Estimated by a model fitted to DFT

According to ML-estimated r2SCAN+rVV10, orthorhombic Sb2Se3(100) with a body-centered cubic Ta(110) overlayer (remark: this method failed a lab check: work of separation) has a work of separation W_sep of 2.8 J/m^2.
According to ML-estimated r2SCAN+rVV10, rhombohedral Ni3S2(01-12) with a tetragonal NbTe4(100) overlayer has a work of separation W_sep of 1.25 J/m^2.
At the ML-estimated r2SCAN+rVV10 level, cubic LaMg(110) with a hexagonal Sr(10-11) overlayer shows a work of separation W_sep of 1.04 J/m^2.
At the ML-estimated r2SCAN+rVV10 level, Pm-3n V3Sb(110) on P4/mmm NbIr(110) shows a work of separation W_sep of 5.24 J/m^2.
According to ML-estimated r2SCAN+rVV10, orthorhombic LaRh(001) with a tetragonal Sn(101) overlayer has a work of separation W_sep of 2.24 J/m^2.
According to ML-estimated r2SCAN+rVV10, tetragonal ZrS(001) with a tetragonal Ni2B(110) overlayer has a work of separation W_sep of 2.33 J/m^2.
According to ML-estimated r2SCAN+rVV10, cubic MgAg(100) with a tetragonal Ta4N5(001) overlayer has a work of separation W_sep of 1.74 J/m^2.
According to ML-estimated r2SCAN+rVV10, Fddd TiGe2(111) on R-3m B(01-12) (remark: this method failed a lab check: work of separation) has a work of separation W_sep of 2.69 J/m^2.